These calculated values have been blurred a little, so none is exact

monoclinic HfO2, S(O)-N(O) complex by approximate HSE06 hybrid DFT (remark: N_O–S_O(+5) may not be converged; the host may rearrange around N_O(+3); a level of N_O–S_O may be missing) → complex binding energy (energy cost of separating the pair) for N(O)⁺³ + S(O)⁺² -> (N(O)–S(O))⁺⁵ 2.46 eV
wurtzite GaN, Hf(i) diffusion, net charge +4 by approximate r2SCAN meta-GGA (remark: In r2SCAN a form with the displaced host atom further from the guest, or the host further rearranged, lies up to 0.2 eV below the lowest compact form) → barrier to migration along the (0 0 1) plane 1.97 eV
diamond cubic Si, Si(i)-Bi(Si) complex by approximate HSE06 hybrid DFT → (+1/0) CTL above the VBM 0.83 eV
β-Ga2O3 (C2/m), Cl on O's site next to Fe on Ga's site by approximate HSE06 hybrid DFT → complex binding energy (energy cost of separating the pair) for Cl(O)⁺¹ + Fe(Ga)⁰ -> (Cl(O)–Fe(Ga))⁺¹ 0.19 eV